Machine-learning estimates, not calculations

* α-quartz SiO2, S-on-O substitution adjacent to an interstitial Fe atom: ML-predicted HSE06 binding energy (positive if they attract) (between neutral defects) 0.33 eV
* zinc-blende ZnS, Ba replacing a Zn atom paired with a Cu interstitial: ML-estimated HSE06 binding energy when E_F lies at the conduction band's bottom 0.28 eV